Estimates for ideal, clean interfaces

1. Sr2TiO4 (001)/Zn (0001) interface: ML-predicted r²SCAN+rVV10 (remark: this method failed a lab check: a work of adhesion's change between two substrates) reversible work per unit area to separate the interface into two free surfaces 0.8 J m⁻²
2. film of GaPO4 (0001) on BeO (11-20): ML-predicted r²SCAN+rVV10 work per unit area to separate the interface into two free surfaces 1.01 J m⁻²
3. film of CoSi2 (110) on Nb3S4 (10-10): ML-predicted r²SCAN+rVV10 work per unit area to separate the interface into two free surfaces 1.89 J m⁻²
4. film of tetragonal PbTiO3 (210) on Si (110): ML-predicted r²SCAN+rVV10 work per unit area to separate the interface into two free surfaces 1.77 J m⁻²
5. film of RbErS2 (10-11) on SrMg2As2 (0001): ML-predicted r²SCAN+rVV10 work per unit area to separate the interface into two free surfaces 0.5 J m⁻²
6. P-6m2 MoP(0001) on P63/mmc SrAgP(0001): ML-predicted r²SCAN+rVV10 (remark: this method failed a lab check: work of separation) work per unit area to separate the interface into two free surfaces 3.09 J m⁻²
7. film of Ti2AlN (0001) on Mg4Nb2O9 (0001): ML-predicted r²SCAN+rVV10 (remark: this method failed a lab check: work of separation) work per unit area to separate the interface into two free surfaces 2.95 J m⁻²
8. P-3m1 Zr5Te6(11-20) on P4/nmm TaMoN(001): ML-predicted r²SCAN+rVV10 work per unit area to separate the interface into two free surfaces 1.58 J m⁻²
9. film of YSF (0001) on trigonal La2O3 (01-11): ML-predicted r²SCAN+rVV10 work per unit area to separate the interface into two free surfaces 1.4 J m⁻²
10. film of CrB4 (100) on LaSeF (10-12): ML-predicted r²SCAN+rVV10 (remark: this method failed a lab check: work of separation) work per unit area to separate the interface into two free surfaces 2.46 J m⁻²
11. film of ZrN (100) on Pd3Te2 (110): ML-predicted r²SCAN+rVV10 work per unit area to separate the interface into two free surfaces 1.88 J m⁻²
12. KCl (110)/CuZn (110) interface: ML-predicted r²SCAN+rVV10 (remark: this method failed a lab check: a work of adhesion's change between two substrates) reversible work per unit area to separate the interface into two free surfaces 0.42 J m⁻²
13. film of HoAs (100) on CuAu3 (111): ML-predicted r²SCAN+rVV10 work per unit area to separate the interface into two free surfaces 1.68 J m⁻²
14. VSi-terminated V3Si (001)/La (001) interface: ML-predicted r²SCAN+rVV10 (remark: this method has passed no lab check, and failed one on pairs that react) reversible work per unit area to separate the interface into two free surfaces 2.89 J m⁻²
15. film of HoTe (100) on TmAu (100): ML-predicted r²SCAN+rVV10 work per unit area to separate the interface into two free surfaces 1.68 J m⁻²
16. film of MgTe (10-10) on RbErO2 (10-14): ML-predicted r²SCAN+rVV10 work per unit area to separate the interface into two free surfaces 0.76 J m⁻²
17. film of Cu (100) on Ti2Se (100): ML-predicted r²SCAN+rVV10 work per unit area to separate the interface into two free surfaces 2.97 J m⁻²
18. film of RbAgO (110) on YTaO4 (001): ML-predicted r²SCAN+rVV10 work per unit area to separate the interface into two free surfaces 0.52 J m⁻²
19. N-terminated Ta2N (−12−11)/Ni (001) interface: ML-predicted r²SCAN+rVV10 (remark: this method has passed no lab check, and failed one on pairs that react) reversible work per unit area to separate the interface into two free surfaces 4.21 J m⁻²
20. film of PdSi (011) on Cs2Se3 (110): ML-predicted r²SCAN+rVV10 (remark: this method failed a lab check: work of separation) work per unit area to separate the interface into two free surfaces 0.85 J m⁻²
21. film of HoTl (110) on Ge (100): ML-predicted r²SCAN+rVV10 (remark: this method failed a lab check: work of separation) work per unit area to separate the interface into two free surfaces 1.94 J m⁻²
22. film of LiI (100) on RbMnF3 (100): ML-predicted r²SCAN+rVV10 work per unit area to separate the interface into two free surfaces 0.62 J m⁻²
23. film of BaSnF6 (11-20) on SrTiN2 (001): ML-predicted r²SCAN+rVV10 work per unit area to separate the interface into two free surfaces 0.64 J m⁻²
24. film of Nb6C5 (11-1) on Cu (110): ML-predicted r²SCAN+rVV10 work per unit area to separate the interface into two free surfaces 3.38 J m⁻²